ML estimates for real and hypothetical materials

Calculations on Sr$_3$As$_{12}$S$_{20}$ (#23) with ML-r2SCAN meta-GGA yield an elastic shear modulus of 8.9 GPa.

Calculations on TiMnInO$_4$ (titanium manganese indium oxide) (#91) with ML-r2SCAN+U yield an elastic shear modulus of 46.7 GPa.

With ML-r2SCAN meta-GGA, we obtain for intermetallic SrPdBi$_2$ (#10) an elastic shear modulus of 17.4 GPa.

With ML-r2SCAN+rVV10, we obtain for C$_3$H$_6$MgSi$_2$NS$_2$ (#15) an elastic shear modulus of 11.2 GPa.